Surrogate-model predictions

According to ML-estimated HSE06, Al on Zn's site next to interstitial F in wurtzite ZnO (P63mc) (remark: shallow levels aren't counted) has a thermodynamic +1/0 level above the valence band of 0.07 eV. According to surrogate HSE06, Cl substituting for C adjacent to a single Al atom replacing Si in 4H-SiC (P63mc) has a binding energy evaluated at the conduction band's bottom of 0.58 eV. According to ML-predicted HSE06, the Sr-on-Ga substitution as a nearest neighbour of one P atom in place of a host O atom in β-Ga2O3 (C2/m) has a binding energy of the -2 complex of -0.78 eV. According to ML-HSE06, the Be_Al-C_Al complex in wurtzite AlN has a binding energy at E_F = the valence band's top of 0.59 eV.